Lu2C2O7 in #12, neutral Lu monovacancy, Lu-rich / ML-r²SCAN / defect formation energy: 15.05 eV
Sb4Ti9O18 in #2, neutral O monovacancy, O-rich / ML-GGA-PBEsol / defect formation energy: 5.18 eV